Rough figures, taken from calculations and perturbed at random.

The n-type Schottky barrier height for an AuZn(100) [Pm-3m] contact on ZnPdF6(12-32) [R-3] (remark: this method failed a lab check: a barrier's change between two metals on one substrate), according to approximate r2SCAN+rVV10 with HSE06 band edges, is about 0.40 eV.
Within the approximate r2SCAN+rVV10 with HSE06 band edges approximation, the n-type Schottky barrier height for a ZrC(100) [Fm-3m] contact on BaB2Se6(001) [Cmce] (remark: this method failed a lab check: a barrier's change between two metals on one substrate) takes the value 0.91 eV.
For Fd-3m LaNi2(110) on Pnma GdGaO3(100) (remark: this method failed a lab check: a barrier's change between two metals on one substrate; 4f levels left out), we find the approximate r2SCAN+rVV10 with HSE06 band edges n-type Schottky barrier height to be 2.05 eV.
According to approximate r2SCAN+rVV10 with HSE06 band edges, the n-type Schottky barrier height for a WN(10-10) [P-6m2] contact on PbF4(001) [I4/mmm] (remark: this method failed a lab check: a barrier's change between two metals on one substrate) equals about -0.29 eV.
The approximate r2SCAN with HSE06 band edges number for the n-type Schottky barrier height of the c-BN(001)–PtSi interface (remark: this method failed its lab check) is about 3.23 eV.
The approximate r2SCAN with HSE06 band edges result for the n-type Schottky barrier height of Sc2Sb on SiGe(110) (remark: this method failed its lab check) is 0.24 eV.
Q: What is the approximate r2SCAN with HSE06 band edges n-type Schottky barrier height for the GaSb(001)–Cu interface (remark: this method failed a lab check: a barrier's change between two contacts on one III–V crystal; this method failed a lab check: a barrier's change between two nitrides or other such compounds on Si or Ge)? A: about 0.35 eV.
In the approximate r2SCAN+rVV10 with HSE06 band edges description of a Ti2AlN(0001) [P6_3/mmc] contact on ZnSnSb2(110) [I-42d] (remark: this method failed a lab check: a barrier's change between two metals on one substrate), the n-type Schottky barrier height is about 0.43 eV.
The predicted n-type Schottky barrier height for Cmcm Nb2B3(010) on Pmc21 AlGaN2(010) [wurtzite (10-10)] (remark: this method failed a lab check: a barrier's change between two metals on one substrate), using approximate r2SCAN+rVV10 with HSE06 band edges, is 1.3 eV.
The n-type Schottky barrier height obtained with approximate r2SCAN with HSE06 band edges for MoNi4 on Si(111) (remark: this method failed its lab check) is about 0.5 eV.
The table lists the approximate r2SCAN with HSE06 band edges n-type Schottky barrier height for YNi on 4H-SiC(000-1) (remark: this method failed its lab check) as 1.90 eV.
The n-type Schottky barrier height for a film of AgMg(110) on BN(0001) (layered boron nitride structure), according to approximate r2SCAN+rVV10 with HSE06 band edges, is about 2.78 eV.
System: a Nb5Si3(100) [I4/mcm] contact on In2O3(100) [Ia-3] (remark: this method failed a lab check: a barrier's change between two metals on one substrate); functional: approximate r2SCAN+rVV10 with HSE06 band edges; n-type Schottky barrier height: about -0.2 eV.
When the GaN(0001)–NiBi2 interface (remark: this method failed its lab check) is treated with approximate r2SCAN with HSE06 band edges, the n-type Schottky barrier height is about 0.8 eV.
In this work, the n-type Schottky barrier height for a film of Pd(111) on Li2O(110) (antifluorite type) at the approximate r2SCAN+rVV10 with HSE06 band edges level is 4.38 eV.
